Surrogate-model predictions

Calculations on the As_O-Y_Hf complex in baddeleyite-type HfO2 with estimated HSE06 (remark: shallow levels aren't counted) yield a +4/+2 charge-state transition energy above the VBM of 1.94 eV.